ML-r2SCAN gives Hf2Se3 (space group P21/m) a predicted band gap of 0.00 eV.
ML-r2SCAN predicts that the (001) surface of Pd7Al3 (space group C2/m) has an electron work function of 4.54 eV.
ML-r²SCAN+U and HSE06 predicts that Cl4F2Rb2V (space group C2/m) has an ε_inf of 2.70.
ML-HSE06 gives niobium at the titanium position in BaMg3N4Ti (space group Cm) (remark: further charges may be stable) a donor level (1+/0) above Ev of 2.84 eV.